Approximate values from a learned model for materials that may not exist (not calculations)

TiB₂/GaAs (001) / ML-DFT-r2SCAN / interfacial energy γ: 2.24 J/m²
ZrRuSi/GaAs (001) / ML-DFT-r2SCAN / interfacial energy γ: 0.69 J/m²
Tm/BAs (001) / ML-DFT-r2SCAN / interfacial energy γ: -1.77 J/m²
Ni₃Sn₄/Si (001) / ML-DFT-r2SCAN / interfacial energy γ: 0.73 J/m²
Nb₃Se₄/Si (110) / ML-DFT-r2SCAN / interfacial energy γ: 1.00 J/m²
Ti₅Sn₃/BP (110) / ML-DFT-r2SCAN / interfacial energy γ: 0.49 J/m²
TaNi2Ga on ZnS(001) / ML-DFT-r2SCAN / interfacial energy γ: 0.86 J/m²
MoIr₃/Ga₂AsP (001) / ML-DFT-r2SCAN / interfacial energy γ: 1.24 J/m²